Approximate values from a learned model (not calculations):

Formula & Space group & System & Functional & Remark & Result \\
\hline
tetragonal Ga$_{2}$GeS & I-42d, tetragonal & - & ML-r2SCAN & - & CBM effective mass 0.094 m0 \\
Mg2Ga6Te11Se6 & Cc & - & ML-G0W0 with spin-orbit coupling & - & estimated VBM–CBM gap 1.63 eV \\
GaHfN2 & P3m1 & (10-11) surface & ML-r2SCAN & - & surface energy per unit area 1.21 J m-2 \\
orthorhombic Nb$_{12}$Sn$_{3}$Sb & Pmmm, orthorhombic & - & ML-r2SCAN & - & compression modulus 174 GPa \\
orthorhombic Ta$_{3}$Co & Cmcm, orthorhombic & (001) surface plane & ML-r2SCAN & - & electron work function 4.47 eV \\
non-crystalline 36.5SrO-37.7HfO$_{2}$-14.5La$_{2}$O$_{3}$-11.3Al$_{2}$O$_{3}$ (mol%) & - & - & ML-r2SCAN+rVV10 & a learned potential made the glass & dens. 6.13 g/cm³ \\
tetragonal Er$_{4}$Ir$_{2}$Zn & I-42d, tetragonal & - & ML-r2SCAN & - & Drude plasma frequency 1.97 eV \\
trigonal TiSiGeO$_{6}$ & P-3, trigonal & - & ML-r2SCAN & - & shear elastic modulus 140 GPa \\